AgO8RhW2 (C2/c) by ML-r²SCAN -> elastic constant C33 214 GPa
NiRh6GeAs3 (Imma) by ML-r²SCAN -> elastic constant C33 278 GPa
CaLa4Zn5 (P4/mmm) by ML-r²SCAN -> elastic constant C33 68 GPa
ordered Mg0.4Zn0.6Al2TePd3 (P4/mmm) by ML-r²SCAN -> elastic constant C33 95 GPa
PrMnAl (P4/nmm) by ML-r²SCAN -> elastic constant C33 78 GPa
ordered Ba4.5Sr0.5ScIn4 (P6/mmm) by ML-r²SCAN -> elastic constant C33 42 GPa
Ba2Ge7LaTc2Y (Amm2) by ML-r²SCAN -> elastic constant C33 123 GPa
InRh6Ti5 (Immm) by ML-r²SCAN -> elastic constant C33 279 GPa
CaFe2GaP (I4mm) by ML-r²SCAN -> elastic constant C33 125 GPa
PtTbZn (P-62m) by ML-r²SCAN -> elastic constant C33 144 GPa
Ag4Al5Sn2 (P-3m1) by ML-r²SCAN -> elastic constant C33 119 GPa
Al6CaCu6 (Immm) by ML-r²SCAN -> elastic constant C33 235 GPa
As2AuSc2 (C2/m) by ML-r²SCAN -> elastic constant C33 148 GPa
CIn2Nb6 (C2/m) by ML-r²SCAN -> elastic constant C33 259 GPa
CuMn2Se6 (C2/m) by ML-r2SCAN+rVV10 -> elastic constant C33 73 GPa
B6Ce6Ga3Os4Rh6 (P-1) by ML-r²SCAN -> elastic constant C33 242 GPa
Y3TaMn6B18 (Pbcm) by ML-r²SCAN -> elastic constant C33 437 GPa
AgGa2In5 (I4/mcm) by ML-r²SCAN -> elastic constant C33 60 GPa
Fe2Na2O7RaZr (P3m1) by ML-r2SCAN+U -> elastic constant C33 151 GPa
Ba4Cu5FeLa2O14 (Cmmm) by ML-r2SCAN+U -> elastic constant C33 192 GPa
FeIr2Si2W (C2) by ML-r²SCAN -> elastic constant C33 385 GPa
Au10Ca9Mg11Zn7 (P1) by ML-r²SCAN -> elastic constant C33 80 GPa
Ba2Pt2Rh (Immm) by ML-r²SCAN -> elastic constant C33 104 GPa
YZrBe3 (Cmcm) by ML-r²SCAN -> elastic constant C33 152 GPa
NdRhSe3 (Cmcm) by ML-r²SCAN -> elastic constant C33 157 GPa
ordered YCoGe0.5Si0.5 (P-6m2) by ML-r²SCAN -> elastic constant C33 123 GPa
Ag14AlZn (Amm2) by ML-r²SCAN -> elastic constant C33 149 GPa
AgBiSe4Sn (Imma) by ML-r2SCAN+rVV10 -> elastic constant C33 65 GPa
CuGe3Sc2Zn4 (P-4m2) by ML-r²SCAN -> elastic constant C33 157 GPa
Ba2Ag2NiO2S2 (I4/mmm) by ML-r²SCAN -> elastic constant C33 92 GPa
Si4TaTe20Ti12W3 (Cmmm) by ML-r²SCAN -> elastic constant C33 130 GPa
AlAsS4 (C2/c) by ML-r2SCAN+rVV10 -> elastic constant C33 32 GPa